Machine-learning estimates, not calculations

4H-SiC, nearest-neighbor pair of a fluorine interstitial and a carbon vacancy
functional: ML-HSE06
pair binding energy at total charge 0: 2.56 eV